Task: estimate the ML-r²SCAN result for nickel containing dissolved sulfur at 500 kelvin.
Answer: ΔG_seg (bulk → GB) -1.26 eV

Task: estimate the ML-r²SCAN result for tungsten containing dissolved beryllium at 700 kelvin.
Answer: ΔG_seg (bulk → GB) -1.85 eV

Q: What does ML-r²SCAN give for copper containing dissolved arsenic at 800 kelvin?
A: The ΔG_seg (bulk → GB) is -0.58 eV.

Q: What does ML-r²SCAN give for nickel containing dissolved iodine at 550 kelvin?
A: The ΔG_seg (bulk → GB) is -1.33 eV.